Machine-learning estimates, not calculations

ZrO2, Zr-site Zn with an adjacent Zr vacancy [-6], tetragonal by surrogate r2SCAN -> migration barrier 2.54 eV
MgO, As_O–V_O complex in the -1 charge state, rock-salt by ML-predicted HSE06 -> migration barrier 4.93 eV